Crystal	Symmetry	System	Theory	Remark	Result
amorphous C-Si (45 at.% Si, balance C, 2.299 g/cm3)	-	-	ML-DFT-r2SCAN	a learned potential made the glass	static dielectric constant 11.4
tetragonal InScSb2 (112) surface	P-4m2	-	ML-DFT-r2SCAN	-	E_vac − E_VBM 4.89 eV
BaSnO3/K0.5Ag0.5NbO3 on KNbO3(001)	-	-	an ML model of a dielectric-dependent hybrid + SOC	this method failed a lab check	valence band offset ΔEv (positive if lower in K0.5Ag0.5NbO3) -0.85 eV
InGaAs (In fraction 0.375)/In0.5625Al0.375Ga0.0625P heterostructure on GaAs(001)	-	-	ML-HSE06 + SOC	this method failed a lab check	conduction band offset ΔEc (positive if lower in In0.375Ga0.625As) 0.60 eV
Bi5O7Br	Cmce	(001) surface, from the bulk band edges	ML-DFT-HSE06	-	E_vac − E_VBM 6.49 eV
monoclinic RbSb2	C2/m	Sn_Sb defect	ML-r²SCAN+rVV10 with HSE06 band edges	further charges may be stable	transition level ε(-/0) measured from the VBM 0.13 eV
cubic YTiO3Br	P213	-	ML-DFT-HSE06	without LO-TO splitting	top zone-centre optical mode 800 cm-1
LaH2/Ge (100) interface	-	-	ML-r²SCAN with HSE06 band edges	this method failed a lab check	n-SBH 0.27 eV
amorphous zirconium silicon hafnium oxynitride (Si/(Zr+Si+Hf) = 0.29, Hf/(Zr+Si+Hf) = 0.18, N/(N+O) = 0.11)	-	-	ML-r²SCAN+rVV10	a learned potential made the glass	tensile modulus 123 GPa
hexagonal NaZn2O3Cl	P6322	-	ML-DFT-r2SCAN	-	effective mass of holes 3.3 m₀
amorphous La0.47Si0.31Ti0.22O1.76	-	-	ML-r²SCAN+rVV10	a learned potential made the glass	ΔE_form -3.48 eV/atom
monoclinic TaNbO4	C2/m	-	ML-DFT-r2SCAN	-	effective mass of holes 1.72 m₀